Surrogate-model predictions

According to surrogate r2SCAN+rVV10, the interface between Al(001) and TaSi2(10−11) (remark: this method has passed no lab check, and failed one on pairs that react) has an interfacial cleavage energy of 2.63 J m-2.
At the surrogate r2SCAN+rVV10 level, a hcp Tl(10-11)/hexagonal Nb2GaC(10-10) stack shows a work of separation (WoS) of 1.31 J m-2.
At the surrogate r2SCAN+rVV10 level, a tetragonal CuAl2(211)/cubic AuZn(110) stack shows a work of separation (WoS) of 2.35 J m-2.
According to surrogate r2SCAN+rVV10, the interface between Au(111) and Ta2C(01−12) (remark: this method has passed no lab check, and failed one on pairs that react) has an interfacial cleavage energy of 3.4 J m-2.
At the surrogate r2SCAN+rVV10 level, a fluorite-type NiSi2(110)/antifluorite Na2O(110) stack (remark: this method failed a lab check: work of separation) shows a work of separation (WoS) of 1.81 J m-2.
At the surrogate r2SCAN+rVV10 level, a tetragonal Sr2ZnN2(110)/tetragonal ZnCN2(110) stack shows a work of separation (WoS) of 1.3 J m-2.
At the surrogate r2SCAN+rVV10 level, a tetragonal TiH2(101)/lorándite TlAsS2(001) stack (remark: this method failed a lab check: work of separation) shows a work of separation (WoS) of 0.8 J m-2.
According to surrogate r2SCAN+rVV10, a tetragonal Nb3Si(100)/orthorhombic ScAlN2(010) [wurtzite (10-10)] stack (remark: this method failed a lab check: work of separation) has a work of separation (WoS) of 2.93 J m-2.
At the surrogate r2SCAN+rVV10 level, P6/mmm ZrB2(10-11) on P-62m TaN(10-11) shows a work of separation (WoS) of 3.35 J m-2.
At the surrogate r2SCAN+rVV10 level, a cubic LaZn(110)/rhombohedral TlSbTe2(10-14) stack (remark: this method failed a lab check: work of separation) shows a work of separation (WoS) of 1.76 J m-2.
At the surrogate r2SCAN+rVV10 level, P63/mmc Ho(0001) on P63/mmc Pm(0001) shows a work of separation (WoS) of 2.25 J m-2.
According to surrogate r2SCAN+rVV10, an orthorhombic SrNbO3(100)/columbite CaNb2O6(100) stack (remark: this method failed a lab check: work of separation) has a work of separation (WoS) of 1.83 J m-2.
According to surrogate r2SCAN+rVV10, a cubic Fe3O4(100)/cubic Mg3NF3(100) stack (remark: this method failed a lab check: work of separation) has a work of separation (WoS) of 1.87 J m-2.
According to surrogate r2SCAN+rVV10, Pm-3m RuAl(110) on I41/amd Mo2N(101) has a work of separation (WoS) of 4.75 J m-2.
At the surrogate r2SCAN+rVV10 level, a fcc Co(111)/L12 HfIr3(100) stack shows a work of separation (WoS) of 4.83 J m-2.
According to surrogate r2SCAN+rVV10, a hexagonal LaCu2(0001)/cubic Fe(110) stack has a work of separation (WoS) of 2.93 J m-2.
At the surrogate r2SCAN+rVV10 level, a cubic ZrMo2(110)/hexagonal LaGa2(0001) stack shows a work of separation (WoS) of 3.68 J m-2.
At the surrogate r2SCAN+rVV10 level, an orthorhombic Ir3Si4(100)/tetragonal Ta2B(101) stack shows a work of separation (WoS) of 4.92 J m-2.
At the surrogate r2SCAN+rVV10 level, an orthorhombic Ta3S2(010)/tetragonal TaO2(100) stack shows a work of separation (WoS) of 0.49 J m-2.
According to surrogate r2SCAN+rVV10, an orthorhombic CaAg(001)/tetragonal PrOCl(001) stack (remark: this method failed a lab check: work of separation) has a work of separation (WoS) of 0.48 J m-2.
At the surrogate r2SCAN+rVV10 level, the interface between Al(111) and RuB2(110) (remark: this method has passed no lab check, and failed one on pairs that react) shows an interfacial cleavage energy of 2.83 J m-2.
At the surrogate r2SCAN+rVV10 level, a tetragonal Ta5Si3(110)/cubic FeRh(110) stack shows a work of separation (WoS) of 4.22 J m-2.
According to surrogate r2SCAN+rVV10, a monoclinic SrNb2O6(101)/rhombohedral UO2F2(0001) stack has a work of separation (WoS) of 0.43 J m-2.
At the surrogate r2SCAN+rVV10 level, P63/mmc C(0001) on P63/mmc Os(10-11) shows a work of separation (WoS) of 0.64 J m-2.
At the surrogate r2SCAN+rVV10 level, P6222 NbGe2(10-10) on Pnma Ni2Si(100) shows a work of separation (WoS) of 3.49 J m-2.
At the surrogate r2SCAN+rVV10 level, P4/mmm MnGa(001) on I4/mmm Pr2O2Te(101) (remark: this method failed a lab check: work of separation) shows a work of separation (WoS) of 1.18 J m-2.
According to surrogate r2SCAN+rVV10, P63/mmc Ti3AlC2(0001) on R3m NiS(11-20) has a work of separation (WoS) of 4.11 J m-2.
At the surrogate r2SCAN+rVV10 level, a bcc Nb(110)/Chevrel-phase Mo3Te4(10-11) stack shows a work of separation (WoS) of 2.24 J m-2.
According to surrogate r2SCAN+rVV10, a tetragonal Nb5Si3(110)/fcc Pt(111) stack has a work of separation (WoS) of 5.16 J m-2.
At the surrogate r2SCAN+rVV10 level, a cubic CuBr(110)/rhombohedral NaInS2(10-14) stack shows a work of separation (WoS) of 0.47 J m-2.
At the surrogate r2SCAN+rVV10 level, C2/m CoGe(110) on P6/mmm ScB2(11-20) shows a work of separation (WoS) of 3.85 J m-2.
According to surrogate r2SCAN+rVV10, the interface between Cu3Au(111) and TiSi-terminated Ti5Si3(10−11) (remark: this method has passed no lab check, and failed one on pairs that react) has an interfacial cleavage energy of 3.15 J m-2.